Output of a DFT surrogate for real and hypothetical materials:

According to ML-r²SCAN, BaMg2VPO8 [R-3] has a transverse sound speed of 3.6 km/s.
At the ML-r²SCAN level, Am5Ni4Tc [P4/mmm] shows a transverse sound speed of 1.6 km/s.
According to ML-r²SCAN, Ba2AgZn3Au4 [P-4m2] has a transverse sound speed of 1.14 km/s.
At the ML-r²SCAN level, Mg2V2Zn12CuNi [P4/mmm] shows a transverse sound speed of 2.6 km/s.
At the ML-r²SCAN level, VCrMn4 [F-43m] shows a transverse sound speed of 3.5 km/s.
At the ML-r²SCAN level, Al3Zn6NiPt4W2 [P1] shows a transverse sound speed of 2.3 km/s.
According to ML-r²SCAN, LaNiOs [Imma] has a transverse sound speed of 1.8 km/s.
At the ML-r²SCAN level, YScCu4 [F-43m] shows a transverse sound speed of 2.4 km/s.
According to ML-r²SCAN, Ac3Ir2In4 [P-6] has a transverse sound speed of 1.7 km/s.
According to ML-r²SCAN, LaAl2In [Fm-3m] has a transverse sound speed of 2.6 km/s.
According to ML-r²SCAN, Ti4WNi3 [P4/mmm] has a transverse sound speed of 2.4 km/s.
At the ML-r²SCAN level, Gd2Ni2In [Cmmm] shows a transverse sound speed of 2.0 km/s.
At the ML-r²SCAN level, YRh2GeC [Cm] shows a transverse sound speed of 2.7 km/s.
According to ML-r²SCAN, RhAlO2 [R-3m] has a transverse sound speed of 4.3 km/s.
According to ML-r²SCAN, NbAl6Zn11Ni [R-3] has a transverse sound speed of 2.7 km/s.
At the ML-r²SCAN level, CaCuSn4 [Cmcm] shows a transverse sound speed of 1.4 km/s.
According to ML-r²SCAN, Pd3Tl2Te2 [R-3m] has a transverse sound speed of 1.3 km/s.
According to ML-r2SCAN+U, Ca3BiTi4O12 [Pm] has a transverse sound speed of 4.1 km/s.
According to ML-r²SCAN, Zn2YTaN4 [Pmn21] has a transverse sound speed of 2.7 km/s.
At the ML-r²SCAN level, Y3Sc9Nb3SbO4 [Imm2] shows a transverse sound speed of 3.3 km/s.
At the ML-r²SCAN level, YMgMn [P-62m] shows a transverse sound speed of 2.8 km/s.
According to ML-r²SCAN, Sc2B2PdPt [P-4m2] has a transverse sound speed of 3.3 km/s.
At the ML-r²SCAN level, YMn2B2 [P4/m] shows a transverse sound speed of 4.1 km/s.
According to ML-r²SCAN, Zr2FeB6 [Pbam] has a transverse sound speed of 5.9 km/s.
At the ML-r2SCAN+U level, Dy2AlVO6 [P21/c] shows a transverse sound speed of 3.7 km/s.
According to ML-r²SCAN, Sc2Ni2In [P4/mbm] has a transverse sound speed of 2.7 km/s.
According to ML-r²SCAN, Ag3VTe3S [R3m] has a transverse sound speed of 1.2 km/s.
At the ML-r²SCAN level, ScHfInAl [P4mm] shows a transverse sound speed of 2.6 km/s.
According to ML-r²SCAN, Ti2PtGa2 [P4/mbm] has a transverse sound speed of 3.1 km/s.
At the ML-r²SCAN level, HoRhSn [P-62m] shows a transverse sound speed of 2.0 km/s.
According to ML-r²SCAN, Hg4Sb3P3S12O38 [R3] has a transverse sound speed of 1.7 km/s.
At the ML-r²SCAN level, Ti4S [I-42d] shows a transverse sound speed of 3.6 km/s.